- R-3m Al4C3(0001) on P63mc PbI2(0001) [4H polytype]: ML-r²SCAN+rVV10 with HSE06 band edges valence band offset (film relative to the substrate) 2.02 eV
- C64H36 glass (mass density 2.826 g cm⁻³): ML-r²SCAN+rVV10 (remark: a learned potential made the glass) formation energy 0.34 eV per atom